# A fitted model's guesses

- Pm-3m NdCd(111) on I-42m Cu2ZnGeS4(001): ML-r2SCAN+rVV10 with HSE06 band edges (remark: this method failed a lab check; 4f levels left out) electron barrier 0.8 eV
- Pm-3m Sc3InN(100)/R-3 zinc silicate (11-20) stack: ML-r2SCAN+rVV10 with HSE06 band edges (remark: this method failed a lab check) electron barrier 0.8 eV
- Fm-3m scandium arsenide (100)/Fm-3m rubidium hydride (100) stack: ML-r2SCAN+rVV10 with HSE06 band edges (remark: this method failed a lab check) electron barrier 0.8 eV
- P63/mmc Hf2S(0001) on Fd-3m C(111): ML-r2SCAN+rVV10 with HSE06 band edges (remark: this method failed a lab check) electron barrier 4.2 eV
- P4/mmm NbRu(101)/F-43m cadmium sulfide (110) stack: ML-r2SCAN+rVV10 with HSE06 band edges (remark: this method failed a lab check) electron barrier -0.1 eV
- Pm-3m LuMg(100) on Pn-3m SiC2N4(100): ML-r2SCAN+rVV10 with HSE06 band edges (remark: this method failed a lab check) electron barrier 2.0 eV
- Fm-3m copper(111)/R-3m cadmium cyanamide (01-12) stack: ML-r2SCAN+rVV10 with HSE06 band edges (remark: this method failed a lab check) electron barrier 2.0 eV
- I4/m Ti5Te4(110)/Fm-3m magnesium oxide (100) stack: ML-r2SCAN+rVV10 with HSE06 band edges (remark: this method failed a lab check) electron barrier 3.0 eV
- Im-3m Li(100) on Cmcm Ta3N5(001): ML-r2SCAN+rVV10 with HSE06 band edges (remark: this method failed a lab check) electron barrier 0.0 eV
- P-6m2 tungsten mononitride (10-10)/F-43m copper(I) bromide (110) stack: ML-r2SCAN+rVV10 with HSE06 band edges (remark: this method failed a lab check) electron barrier 1.5 eV
- Cmcm Pd3S(001) on P4/nmm SrTiN2(001): ML-r2SCAN+rVV10 with HSE06 band edges (remark: this method failed a lab check) electron barrier 0.9 eV
- Pm-3m Ti3InN(100)/P4mm lead titanate (100) stack: ML-r2SCAN+rVV10 with HSE06 band edges (remark: this method failed a lab check) electron barrier 0.4 eV
- Pmmn ruthenium diboride (001)/C2/m barium bismuthate (10-1) stack: ML-r2SCAN+rVV10 with HSE06 band edges (remark: this method failed a lab check) electron barrier -0.1 eV
- Fm-3m Co2MnGa(110)/R3m molybdenum disulfide (0001) stack: ML-r2SCAN+rVV10 with HSE06 band edges (remark: this method failed a lab check) electron barrier 0.6 eV
- P6_3/mmc lanthanum(0001)/Cmcm aluminum titanate (011) stack: ML-r2SCAN+rVV10 with HSE06 band edges (remark: this method failed a lab check) electron barrier 0.5 eV
- P2_13 cobalt monosilicide (100)/C2/c CaGa4O7(100) stack: ML-r2SCAN+rVV10 with HSE06 band edges (remark: this method failed a lab check) electron barrier 1.4 eV
- Pm-3m TbZn(110)/P-3m1 GST(0001) stack: ML-r2SCAN+rVV10 with HSE06 band edges (remark: this method failed a lab check; 4f levels left out) electron barrier 0.0 eV
- P6_3/mmc zirconium(0001)/Cmc2_1 bismuth metasilicate (100) stack: ML-r2SCAN+rVV10 with HSE06 band edges (remark: this method failed a lab check) electron barrier 1.1 eV
- P6_3/mmc dihafnium sulfide (0001)/Fm-3m calcium fluoride (111) stack: ML-r2SCAN+rVV10 with HSE06 band edges (remark: this method failed a lab check) electron barrier 2.1 eV
- I4/mmm indium(110)/P-4m2 HgBeTe2(001) [zincblende (100)] stack: ML-r2SCAN+rVV10 with HSE06 band edges (remark: this method failed a lab check) electron barrier 0.7 eV
- Cmcm niobium monoboride (001)/P6_3/mmc potassium bismuthide (10-10) stack: ML-r2SCAN+rVV10 with HSE06 band edges (remark: this method failed a lab check) electron barrier -0.4 eV
- P4/mmm platinum manganese (001)/Pmc2_1 ScAlN2(100) [wurtzite (11-20)] stack: ML-r2SCAN+rVV10 with HSE06 band edges (remark: this method failed a lab check) electron barrier 2.0 eV
- P4/nmm zirconium monosulfide (001)/Pnma dicalcium stannide (100) stack: ML-r2SCAN+rVV10 with HSE06 band edges (remark: this method failed a lab check) electron barrier 0.6 eV
- P-6m2 niobium nitride (10-12)/P4_2/mbc selenium dioxide (100) stack: ML-r2SCAN+rVV10 with HSE06 band edges (remark: this method failed a lab check) electron barrier 2.3 eV